According to ML-DFT-r2SCAN, Ga<sub>6</sub>GeIO<sub>13</sub>F<sub>3</sub> (Cm) has an E of 196 GPa. At the ML-DFT-r2SCAN level, AlLu<sub>4</sub>Li<sub>3</sub>KO<sub>10</sub> (I4/m) shows a reflectivity at the dip of 4.0 %. At the ML-r²SCAN + spin-orbit coupling level, SnKAsSe<sub>3</sub> (P2<sub>1</sub>/m) shows a conduction-band spin splitting of 0.0 meV. At the ML-r²SCAN + spin-orbit coupling level, VCeO<sub>4</sub>F (C2/m) shows a r2SCAN E<sub>g</sub> w/ SOC of 1.62 eV.